Estimates for ideal, clean interfaces

Calculations on AlAsO4(10-12) grown on BeS(100) with ML-r²SCAN+rVV10 yield a work of separation of 2.01 J/m².
Calculations on Rb2SnCl6(111) grown on hexagonal MoTe2(0001) with ML-r²SCAN+rVV10 yield a work of separation of 0.25 J/m².